* Si15H12F2O2 (P-1, triclinic): ML-r2SCAN+rVV10 energy distance from the lowest conduction band to the next 0.08 eV
* CuCsI6 (P-1, triclinic): ML-r2SCAN+rVV10 energy distance from the lowest conduction band to the next 1.29 eV
* Cs2ZrAg2O4 (C222): ML-r2SCAN+rVV10 energy distance from the lowest conduction band to the next 1.25 eV
* K3CaMg3Ge3Au3Se10 (P-1, triclinic): ML-r2SCAN+rVV10 energy distance from the lowest conduction band to the next 0.41 eV
* Ho3PTe3 (P21/c, monoclinic): ML-r2SCAN+rVV10 energy distance from the lowest conduction band to the next 0.11 eV
* MgBa2P2 (P21/c, monoclinic): ML-r2SCAN+rVV10 energy distance from the lowest conduction band to the next 0.09 eV
* Sn2Sr5N6 (Pbam, orthorhombic): ML-r2SCAN+rVV10 energy distance from the lowest conduction band to the next 0.80 eV
* TaNaTeS (P63mc, hexagonal): ML-DFT-r2SCAN energy distance from the lowest conduction band to the next 0.60 eV
* Ho3NSe3 (P21/c, monoclinic): ML-r2SCAN+rVV10 energy distance from the lowest conduction band to the next 0.00 eV
* C10H8ClN3O2 (P-1): ML-r2SCAN+rVV10 energy distance from the lowest conduction band to the next 0.05 eV
* HgSnF6 (Fm-3m, cubic): ML-DFT-r2SCAN energy distance from the lowest conduction band to the next 4.57 eV
* MgCd3Br8 (R-3m, rhombohedral): ML-r2SCAN+rVV10 energy distance from the lowest conduction band to the next 0.72 eV
* FrPO2N2H4 (P43212): ML-DFT-r2SCAN energy distance from the lowest conduction band to the next 1.30 eV
* BeCs3I5 (I4/mcm, tetragonal): ML-r2SCAN+rVV10 energy distance from the lowest conduction band to the next 0.12 eV
* AuCs5O2Te (P4/mmm, tetragonal): ML-r2SCAN+rVV10 energy distance from the lowest conduction band to the next 1.34 eV
* Cs4TeSe (P4/mmm, tetragonal): ML-r2SCAN+rVV10 energy distance from the lowest conduction band to the next 0.52 eV
* K6AsSb (P-6m2, hexagonal): ML-r2SCAN+rVV10 energy distance from the lowest conduction band to the next 1.88 eV
* Mg2Y2O5 (R-3m, rhombohedral): ML-DFT-r2SCAN energy distance from the lowest conduction band to the next 0.93 eV
* Rb2(C3)Br (P4/mbm): ML-r2SCAN+rVV10 energy distance from the lowest conduction band to the next 0.14 eV
* Bi3I4Br2Cl3 (Pmc21, orthorhombic): ML-r2SCAN+rVV10 energy distance from the lowest conduction band to the next 0.11 eV
* Na2HgSiTe4 (C2/c): ML-r2SCAN+rVV10 energy distance from the lowest conduction band to the next 0.58 eV
* BaCa2Si3MoN10 (Pbca, orthorhombic): ML-DFT-r2SCAN energy distance from the lowest conduction band to the next 0.00 eV
* MgLi2Rb2PoH4 (P21/m, monoclinic): ML-r2SCAN+rVV10 energy distance from the lowest conduction band to the next 0.31 eV
* ZnSr2O2Br2 (I4/mmm, tetragonal): ML-DFT-r2SCAN energy distance from the lowest conduction band to the next 1.74 eV
* Ba9H9N5O (P-1, triclinic): ML-r2SCAN+rVV10 energy distance from the lowest conduction band to the next 0.09 eV
* SnZn2K4Ge (Amm2, orthorhombic): ML-DFT-r2SCAN energy distance from the lowest conduction band to the next 0.28 eV
* Mg6Sr6SiSe3S3O8 (P21/m, monoclinic): ML-DFT-r2SCAN energy distance from the lowest conduction band to the next 0.38 eV
* KNa2BN2 (P1, triclinic): ML-DFT-r2SCAN energy distance from the lowest conduction band to the next 2.01 eV
* In2PoSe4 (I4/m, tetragonal): ML-r2SCAN+rVV10 energy distance from the lowest conduction band to the next 0.66 eV
* Dy2Se3O12 (P42/mnm, tetragonal): ML-DFT-r2SCAN energy distance from the lowest conduction band to the next 0.36 eV
* RbNbP2O8 (C2/c, monoclinic): ML-DFT-r2SCAN energy distance from the lowest conduction band to the next 0.04 eV
* Cu4I3Br (Pm): ML-r2SCAN+rVV10 energy distance from the lowest conduction band to the next 0.79 eV